* Sc-Mg-Rh-In compound ScMgRh4In2 in R-3m, rhombohedral: ML-r2SCAN meta-GGA elastic constant (C12) 108 GPa
* YbAg2In in Fm-3m: ML-r2SCAN meta-GGA volume 21.0 Å³ per atom